Machine-learning estimates, not calculations

When Pnma NiSi(111) deposited on P63/mmc Ta2AlC(0001) is calculated with surrogate r2SCAN+rVV10, the ideal work of separation (W_sep) is 4.63 J/m^2.

We ran surrogate r2SCAN+rVV10 on I4/mcm CoSn2(101) deposited on Pnma NiSi(001) and found that its ideal work of separation (W_sep) is 1.92 J/m^2.

We ran surrogate r2SCAN+rVV10 on P63/mmc LiO(0001) deposited on P2/c InTaO4(010) and found that its ideal work of separation (W_sep) is 1.03 J/m^2.

When Fd-3m LiZn(111) on P63/mmc AuSn(10-10) is calculated with surrogate r2SCAN+rVV10, the ideal work of separation (W_sep) is 1.69 J/m^2.